In place of calculations or measurements, all entries below give a machine-learned model's estimate of what the named method would yield. Some random noise has been added.

Estimated HSE06 puts the neutral complex binding energy for Ti at a site normally held by Si next to interstitial H in silicon at 1.48 eV.
Density functional theory with estimated HSE06 puts the full dissociation energy (cost of separating the cluster into a vacancy and individual dopants, all neutral) for a vacancy whose nearest neighbours include one Mg and three Zn in germanium at 3.4 eV.
Based on estimated HSE06, the pair binding energy (neutral charge states, negative if unbound) for the F_i defect with an interstitial F atom as its nearest neighbour in Ge is estimated at 1.0 eV.
For an extra N atom between lattice sites paired with substitutional F at nearest-neighbour distance in Ge (Fd-3m), estimated HSE06 gives the pair binding energy (energy of the isolated neutral defects minus that of the neutral pair) as about 2.5 eV.
Property: total binding energy (fully separated minus clustered, neutral charge states throughout); system: the BeMg2V complex in germanium; estimated HSE06 value: 3.11 eV.
